- Sc4Ge4Sb2Te4Se in P-4m2: ML-r²SCAN+rVV10 average interband dielectric loss factor ε″ over the 800–2500 nm band 19.3